compound & space group & method & predicted VBM–CBM gap [eV] \\
\hline
Be$_2$CaBaSi$_4$S$_{12}$ & I4$_1$md & ML-DFT (r2SCAN) & 3.5 \\